Estimates from a network trained on simulations for known or invented materials.

Q: What does ML-HSE give for Ca2HgI4 (R-3m)?
A: The estimated band gap is 3.86 eV.

Q: What does ML-HSE give for ordered Mg0.75Hg0.25Se (P-43m)?
A: The estimated band gap is 2.31 eV.

Q: What does ML-HSE give for C19H17NS (P-1)?
A: The estimated band gap is 3.38 eV.

Q: What does ML-HSE give for RuPd2Pt (P4mm)?
A: The estimated band gap is 0.00 eV.

Task: estimate the ML-HSE result for ordered Mg0.4Cd0.6Ga2SiAs4 (I-4).
Answer: estimated band gap 1.48 eV

Task: estimate the ML-HSE06+D3 result for Mg2BeHgS2O2 (P-1).
Answer: estimated band gap 2.61 eV

Task: estimate the ML-HSE result for RbAuSe (I4/mmm).
Answer: estimated band gap 2.61 eV

Task: estimate the ML-HSE result for Sb6InS4 (Cmcm).
Answer: estimated band gap 0.00 eV

Task: estimate the ML-HSE result for BaMnSn2Se4 (P2/c).
Answer: estimated band gap 1.28 eV

Task: estimate the ML-HSE result for ordered GaTe0.5S0.5 (P-6m2).
Answer: estimated band gap 0.99 eV

Q: What does ML-HSE give for Ba3ZnSb2O9 (P-3m1)?
A: The estimated band gap is 1.75 eV.

Task: estimate the ML-HSE result for Be6Sn2Ge3S14 (Pna21).
Answer: estimated band gap 2.70 eV

Task: estimate the ML-DD-r²SCANH with spin-orbit coupling result for ordered Mg0.5Zn0.5SnAs2 (I-4).
Answer: estimated band gap 0.93 eV

Task: estimate the ML-HSE result for PuCaI6 (P-31m).
Answer: estimated band gap 1.28 eV

Q: What does ML-HSE give for Mg6SiO8 (Fm-3m)?
A: The estimated band gap is 6.91 eV.

Q: What does ML-HSE give for La6Mo2SbSe3 (C2/m)?
A: The estimated band gap is 0.00 eV.

Q: What does ML-HSE give for YCoO3 (Pnma)?
A: The estimated band gap is 3.17 eV.

Q: What does ML-HSE give for Ge15O8C14 (Cc)?
A: The estimated band gap is 2.69 eV.

Q: What does ML-HSE give for Tl3Re2OBr10 (I4/mmm)?
A: The estimated band gap is 0.95 eV.

Task: estimate the ML-HSE result for Ca2Pt6GaB (R-3m).
Answer: estimated band gap 0.00 eV

Task: estimate the ML-HSE result for Pb10H22Cl2CuAs2O8S2 (P-1).
Answer: estimated band gap 2.59 eV

Task: estimate the ML-HSE result for CdSbO2Br (Cmcm).
Answer: estimated band gap 3.04 eV

Q: What does ML-HSE give for Ca4NF5 (Pmm2)?
A: The estimated band gap is 3.34 eV.

Q: What does ML-HSE give for Zr3CoAl2C (Fd-3m)?
A: The estimated band gap is 0.00 eV.